Calculated results with some random noise added

When F$_\text{O}$–Ti$_\text{Hf}$ in HfO$_2$ in Pca2$_1$ is calculated with approximate HSE06, the pairing energy (isolated defects minus complex) for (F$_\text{O}$–Ti$_\text{Hf}$)$^{+}$ from F$_\text{O}^{+}$ + Ti$_\text{Hf}^{0}$ is 0.19 eV.